Calculated results with some random noise added

{"formula": "beta-Ga2O3", "sg": "C2/m", "case": "one Zr atom in place of a host Ga atom as a nearest neighbour of the H_i defect", "xc": "approximate HSE06", "transition level above valence band (+2/0) [eV]": 4.04}
{"formula": "cubic GaAs", "case": "single As atom replacing Ga and Te on the As sublattice side by side", "xc": "approximate HSE06", "neutral-state association energy [eV]": 1.22}
{"formula": "HfO2", "case": "Be in interstitial configuration carrying total charge +2, polar orthorhombic", "xc": "approximate r2SCAN", "energy barrier for diffusion (excluding formation) (along [0 0 1]) [eV]": 0.53}
{"formula": "bulk 2H-WSe2", "case": "complex of Re replacing a W atom and the Se vacancy", "xc": "approximate HSE06", "0/-1 level relative to the VBM [eV]": 1.41}
{"formula": "β-Si3N4", "sg": "P63/m", "case": "P atom occupying a Si site paired with Ti replacing a Si atom", "xc": "approximate HSE06", "remark": "some electrons of P_Si–Ti_Si(-4) may be the host's own; P_Si–Ti_Si(-4) may not be converged; some electrons of P_Si–Ti_Si(-5) may be the host's own; P_Si–Ti_Si(-5) may not be converged", "position of the -4/-5 level above the VBM [eV]": 5.46}
{"formula": "alpha-Al2O3", "sg": "R-3c", "case": "Ti-on-Al substitution in the first coordination shell of one Si atom in place of a host Al atom", "xc": "approximate HSE06", "thermodynamic charge transition level (-1/-2) from the valence band [eV]": 7.33}
{"formula": "SiC", "sg": "P63mc", "case": "interstitial Ge [0], 4H", "xc": "approximate HSE06", "activation energy for migration (within the (0 0 1) plane) [eV]": 1.75}
{"formula": "wurtzite ZnO", "sg": "P63mc", "case": "nearest-neighbor pair of a vacant zinc site and fluorine substituting for oxygen", "xc": "approximate HSE06", "reaction energy gain for F_O(+1) + v_Zn(-2) → F_O–v_Zn(-1) [eV]": 1.66}
{"formula": "cubic Sc2O3", "sg": "Ia-3", "case": "nearest-neighbor pair of zirconium in place of one scandium atom and a F_O substitution", "xc": "approximate HSE06", "fixed-charge binding energy for F_O(+1) + Zr_Sc(+1) → F_O–Zr_Sc(+2) [eV]": -0.51}
{"formula": "monoclinic ZrO2", "sg": "P21/c", "case": "Hf on Zr's site next to interstitial O", "xc": "approximate HSE06", "binding energy associated with Hf_Zr(0) + O_i(-2) → Hf_Zr–O_i(-2) [eV]": 0.35}
{"formula": "HfZrO4", "sg": "Pc", "case": "nearest-neighbour configuration of Ti substituting for Hf and substitutional Y on the Zr site, an ordered alloy", "xc": "approximate HSE06", "binding energy of the pair in charge state 0 [eV]": 0.44}
{"formula": "α-quartz SiO2", "case": "C_O-K_i pair", "xc": "approximate HSE06", "binding energy for C_O(-1) + K_i(+1) → C_O–K_i(0) [eV]": 1.9}
{"formula": "bixbyite In2O3", "case": "Mo on In's site next to interstitial O", "xc": "approximate HSE06", "binding energy (positive if they attract) (Mo_In(+3) + O_i(0) → Mo_In–O_i(+3)) [eV]": 0.42}
{"formula": "crystalline InGaZnO4, with Ga and Zn ordered in rows", "case": "nearest-neighbour pair of Al at a site normally held by Ga and the Ga vacancy", "xc": "approximate HSE06", "remark": "the host may rearrange around Al_Ga–v_Ga(0); Al_Ga–v_Ga can rearrange into a lower defect; the host may rearrange around v_Ga(0); v_Ga can rearrange into a lower defect", "charge-conserving binding energy for Al_Ga(0) + v_Ga(0) → Al_Ga–v_Ga(0) [eV]": -0.1}
{"formula": "diamond cubic Si", "sg": "Fd-3m", "case": "zinc in place of one silicon atom", "xc": "approximate HSE06", "remark": "at or just beyond a band edge in HSE06", "E(+1/0) − E_VBM [eV]": 0.27}
{"formula": "diamond", "case": "Mg on C's site next to interstitial H", "xc": "approximate HSE06", "equilibrium binding energy at the valence band's top [eV]": 1.93}
{"formula": "rhombohedral LaAlO3", "case": "mobile interstitial Sn [0]", "xc": "approximate HSE06", "remark": "r2SCAN's barrier changed by -0.60 eV from the smaller supercell to the larger, so it may not be converged in the cell's size", "diffusion barrier (in all three dimensions) [eV]": 1.59}
{"formula": "anatase TiO2", "sg": "I41/amd", "case": "Al on Ti's site next to Y on Ti's site", "xc": "approximate HSE06", "binding energy of the -2 complex [eV]": 0.55}
{"formula": "MgO", "sg": "Fm-3m", "case": "Li on Mg's site next to interstitial H", "xc": "approximate HSE06", "binding energy (positive if they attract) (between neutral defects) [eV]": 6.2}
{"formula": "zinc-blende GaP", "sg": "F-43m", "case": "O-on-P substitution paired with Te occupying one P site at nearest-neighbour distance", "xc": "approximate HSE06", "remark": "the host may rearrange around O_P–Te_P(0)", "binding energy of the 0 complex [eV]": 0.48}
{"formula": "α-GaN", "case": "Si atom occupying a Ga site paired with a Sn atom occupying a Ga site", "xc": "approximate HSE06", "binding energy (positive if they attract) (between neutral defects) [eV]": -0.79}
{"formula": "ZrSiO4", "sg": "I41/amd", "case": "O vacancy beside Al in place of one Si atom", "xc": "approximate HSE06", "neutral binding energy [eV]": 3.51}
{"formula": "ZnSe", "sg": "F-43m", "case": "0 state of diffusing Sn interstitials, zinc-blende", "xc": "approximate HSE06", "diffusion barrier (in all three dimensions) [eV]": 0.5}
{"formula": "GeO2", "sg": "P3121", "case": "mobile interstitial Sb in the +3 charge state, α-quartz", "xc": "approximate HSE06", "migration barrier (along [0 0 1]) [eV]": 1.11}
{"formula": "diamond-cubic Ge", "sg": "Fd-3m", "case": "interstitial H atom and the F_i defect side by side", "xc": "approximate HSE06", "Fermi-level-dependent binding energy at mid-gap [eV]": 0.9}
{"formula": "2H-WS2", "case": "Re_W-V_S pair", "xc": "approximate HSE06", "remark": "the donor level of Re_W is probably too deep", "binding energy associated with Re_W(0) + v_S(0) → Re_W–v_S(0) [eV]": 1.65}
{"formula": "wurtzite AlN", "case": "complex of a hafnium atom occupying an aluminum site and zinc on the aluminum site", "xc": "approximate HSE06", "remark": "at or just beyond a band edge in HSE06", "transition level above valence band (-1/-2) [eV]": 6.13}
{"formula": "CdTe", "sg": "F-43m", "case": "mobile interstitial Co, q = +2, zinc-blende, unpaired electrons: 3", "xc": "approximate r2SCAN", "hopping barrier for long-range diffusion (in all three dimensions) [eV]": 1.22}
{"formula": "hafnon, HfSiO4", "case": "Ti substituting for Hf", "xc": "approximate HSE06", "transition level for -1/-2 relative to the VBM [eV]": 6.16}
{"formula": "zinc-blende SiGe", "case": "interstitial F next to interstitial F, an ordered alloy", "xc": "approximate HSE06", "remark": "F_i–F_i(0) can rearrange into a lower defect; F_i can rearrange into a lower defect", "binding energy (positive if they attract) (Fermi level at mid-gap) [eV]": 0.78}
{"formula": "SnO2", "sg": "P42/mnm", "case": "Zr_int in charge state +4, rutile", "xc": "approximate r2SCAN", "migration energy (along [0 0 1]) [eV]": 0.95}